Estimates for ideal, clean interfaces

cubic CoGa(110) on top of rhombohedral NaScO₂(0001) was studied in ML-estimated r2SCAN+rVV10 (remark: this method failed a lab check: work of separation), where its work of separation equals 0.68 J/m².

Pm-3m LaPd3(110) on P-6m2 MoP(10-10) was studied in ML-estimated r2SCAN+rVV10, where its work of separation equals 3 J/m².

TiAl(101)/WO₂(100) (tugarinovite structure) was studied in ML-estimated r2SCAN+rVV10 (remark: this method has passed no lab check, and failed one on pairs that react), where its work of separation equals 2.48 J/m².

trigonal NiTe₂(0001) on top of hexagonal WN(0001) was studied in ML-estimated r2SCAN+rVV10, where its work of separation equals 2.3 J/m².

Within ML-estimated r2SCAN+rVV10, Ir(111) on HfSi2(111) (C49 structure) (remark: this method has passed no lab check, and failed one on pairs that react) is found to have a work of separation of 4.54 J/m².

Within ML-estimated r2SCAN+rVV10, Fm-3m NdSe(100) on Fdd2 Y3Ge5(001) is found to have a work of separation of 1.42 J/m².

tetragonal Ni₃P(110) on top of tetragonal BiOBr(001) was studied in ML-estimated r2SCAN+rVV10 (remark: this method failed a lab check: work of separation), where its work of separation equals 0.51 J/m².

CoAl(110)/LiCl(001) (rock salt structure) was studied in ML-estimated r2SCAN+rVV10 (remark: this method failed a lab check: a work of adhesion's change between two substrates), where its work of separation equals 0.29 J/m².